Properties predicted by machine learning (not calculations)

ML-r2SCAN+rVV10 run on trigonal GeO₂(101̄0) on top of cubic V₃Ge(111) (remark: this method failed a lab check) finished: work of interfacial separation = 4.1 J/m2
ML-r2SCAN+rVV10 run on I41/a CaMoO4(001) on P63mc AlN(10-10), fit 2 (remark: this method failed a lab check) finished: work of interfacial separation = 1.6 J/m2
ML-r2SCAN+rVV10 run on face-centered cubic Pt(111) on top of rhombohedral RhF₃(101̄4), lattice match 3 (remark: this method failed a lab check) finished: work of interfacial separation = 1.9 J/m2
ML-r2SCAN+rVV10 run on hexagonal TaS₂(0001) on top of D019 Ti₃Al(202̄1) (remark: this method failed a lab check) finished: work of interfacial separation = 3.0 J/m2
ML-r2SCAN+rVV10 run on cubic ScB₁₂(110) on top of tetragonal Ta₃B₂(100) (remark: this method failed a lab check) finished: work of interfacial separation = 5.6 J/m2
ML-r2SCAN+rVV10 run on face-centered cubic Au(100) on top of tetragonal SnO₂(100), lattice match 2 (remark: this method failed a lab check) finished: work of interfacial separation = 0.8 J/m2
ML-r2SCAN+rVV10 run on Fm-3m NbC(100) on I-42m Cu2ZnGeS4(001) (remark: this method failed a lab check) finished: work of interfacial separation = 1.0 J/m2
ML-r2SCAN+rVV10 run on tetragonal Hf₃Ge₂(111) on top of cubic C(111) (remark: this method failed a lab check) finished: work of interfacial separation = 5.4 J/m2
ML-r2SCAN+rVV10 run on tetragonal Co₂B(101) on top of rhombohedral CsICl₂(011̄2) (remark: this method failed a lab check) finished: work of interfacial separation = 1.4 J/m2
ML-r2SCAN+rVV10 run on Fm-3m Pt(111) on P63/mcm Sc5Si3(10-10) (remark: this method failed a lab check) finished: work of interfacial separation = 5.1 J/m2
ML-r2SCAN+rVV10 run on β-DyH₂(111) on top of cubic SrTl(110) (remark: this method failed a lab check) finished: work of interfacial separation = 1.1 J/m2
ML-r2SCAN+rVV10 run on I41/amd YSi2(001) on R-3 Ba2BiSbO6(10-14) (remark: this method failed a lab check) finished: work of interfacial separation = 1.6 J/m2
ML-r2SCAN+rVV10 run on tetragonal Cr₅B₃(112) on top of orthorhombic perovskite NdScO₃(100) (remark: this method failed a lab check) finished: work of interfacial separation = 2.5 J/m2
ML-r2SCAN+rVV10 run on rhombohedral Al₂O₃(0001) on top of cubic GaSb(110) (remark: this method failed a lab check) finished: work of interfacial separation = 0.6 J/m2
ML-r2SCAN+rVV10 run on tetragonal Sn(110) on top of hexagonal CaIn₂P₂(101̄2), lattice match 4 (remark: this method failed a lab check) finished: work of interfacial separation = 1.1 J/m2
ML-r2SCAN+rVV10 run on Fdd2 Y3Ge5(010) on R-3m Al4C3(0001) (remark: this method failed a lab check) finished: work of interfacial separation = 0.9 J/m2
ML-r2SCAN+rVV10 run on tetragonal Bi₂O₂Se(103) on top of antiferroelectric PbZrO₃(100) (remark: this method failed a lab check) finished: work of interfacial separation = 0.8 J/m2
ML-r2SCAN+rVV10 run on I-42d CdSnP2(110) on Pnma SrCO3(101) (remark: this method failed a lab check) finished: work of interfacial separation = 0.5 J/m2
ML-r2SCAN+rVV10 run on tetragonal TiAl(101) on top of hexagonal YSF(101̄0), lattice match 2 (remark: this method failed a lab check) finished: work of interfacial separation = 1.0 J/m2
ML-r2SCAN+rVV10 run on pyrite-type PtAs₂(100) on top of cubic Ba₂MgWO₆(100) (remark: this method failed a lab check) finished: work of interfacial separation = 0.9 J/m2
ML-r2SCAN+rVV10 run on A15 Nb₃Te(111) on top of cubic Na₂Se(110) (remark: this method failed a lab check) finished: work of interfacial separation = 1.3 J/m2
ML-r2SCAN+rVV10 run on orthorhombic Sr₃As₄(110) on top of tetragonal K₂HgO₂(001) (remark: this method failed a lab check) finished: work of interfacial separation = 0.4 J/m2
ML-r2SCAN+rVV10 run on hexagonal CuAlO₂(101̄0) on top of cubic AlP(110) (remark: this method failed a lab check) finished: work of interfacial separation = 0.8 J/m2
ML-r2SCAN+rVV10 run on cubic RbI(110) on top of α-Co₂Si(001) (remark: this method failed a lab check) finished: work of interfacial separation = 0.6 J/m2
ML-r2SCAN+rVV10 run on P6/mmm ZrB2(0001) on P63/mmc Ru(0001) (remark: this method failed a lab check) finished: work of interfacial separation = 5.8 J/m2
ML-r2SCAN+rVV10 run on tetragonal BaTiO₃(100) on top of cubic PbTiO₃(100) (remark: this method failed a lab check) finished: work of interfacial separation = 2.7 J/m2
ML-r2SCAN+rVV10 run on Cmmm Nb5B6(010) on Pmmn Cu3Sn(001) (remark: this method failed a lab check) finished: work of interfacial separation = 3.4 J/m2
ML-r2SCAN+rVV10 run on rhombohedral CaCN₂(011̄2) on top of tetragonal CuAlS₂(110) (remark: this method failed a lab check) finished: work of interfacial separation = 1.0 J/m2
ML-r2SCAN+rVV10 run on cubic CaTe(100) on top of cuprite Cu₂O(111) (remark: this method failed a lab check) finished: work of interfacial separation = 1.1 J/m2
ML-r2SCAN+rVV10 run on cubic OsSi(100) on top of cubic TaC(100) (remark: this method failed a lab check) finished: work of interfacial separation = 3.2 J/m2
ML-r2SCAN+rVV10 run on C11b TaNi₂(001) on top of cubic Bi₄Si₃O₁₂(110) (remark: this method failed a lab check) finished: work of interfacial separation = 1.8 J/m2
ML-r2SCAN+rVV10 run on cubic LaPd₃(111) on top of cubic BeSe(110) (remark: this method failed a lab check) finished: work of interfacial separation = 1.1 J/m2